Estimates, from a fitted model

# ML-estimated Debye temperature θ_D [K]; ML-estimated thermal conductivity [W m⁻¹ K⁻¹]; ML-estimated melting point [kelvins]
Li8SiSe6 290 1.74 1179
V3Bi2 190 3.17 1349
FeSbTe 356 4.84 1251
SmRh2P2 360 17.8 1964
Ba0.6Sr0.4Pb3 128 10.6 983
La6Mn13Pb 223 1.59 1220
KBa2As2 178 1.01 1398
Ga0.8In0.2Sb 251 8.3 893
LaPt1.52Ga0.48 201 11.8 1745
MgSb2S4 (Pnma, orthorhombic) 230 1.38 910
Zr0.01Nb0.99 (Im-3m, cubic) 269 44.3 2716
NbGePd 311 8.3 1753
Ba3NiRhO6 293 1.75 1649
C2FeGd 446 8.5 1928
Cr1.69Fe0.31GeC (P63/mmc, hexagonal) 492 9.8 1548
Pr0.52Gd0.48 160 8.0 1283